Estimates, from a fitted model

Columns: ML-estimated electronic permittivity; ML-estimated thermal conductivity [W/mK]; ML-estimated Debye temperature [kelvins]
Cl₄S = 3.73 1.33 151
Ce₀.₄Ti₀.₆N₁.₃₃ [Fm3̄m] = 12.0 5.3 551
BeF₃Rb = 1.78 2.07 266
As₂Be₂Sr = 8.7 8.7 393
Pr₁.₆Bi₀.₄Ti₂O₇ = 5.3 1.31 462
Co₁₂Mg₂O₂₂Sr₂ = 5.7 5.01 469
Sr2CaAs2 = 7.0 1.89 242
Ga1.52In0.48Se3 = 6.6 1.03 222
KAlSe2 = 4.08 1.59 191
As₂O₁₁S₃ = 3.00 2.80 259
Cs₁.₆Li₀.₄PdF₆ = 2.28 0.90 176
CoMn₂Mo₂O₁₁Sm = 4.23 1.93 372
HLiO₇Re₃ = 6.2 5.3 403
KLiMgSiTe₄ = 5.9 0.92 171
chalcopyrite Sb₂SiZn = 13.0 12.5 280
IrPt₃S₈ = 14.5 40.8 261
MgFeI2Br3 = 4.23 0.94 145
I₁₅Ni₃PdRb₅ = 5.6 0.52 112
Mg₀.₅₇Ba₀.₄₃S = 4.70 1.79 319
Na₄Se₆SiSn = 4.75 0.61 181
La2BaCO6 [P21/c] = 3.58 1.66 335
zirconium nitride fluoride = 5.2 6.5 513
AsCoI = 12.0 5.6 239
Pb₀.₆₂Sn₀.₃₈Te = 38.5 1.82 180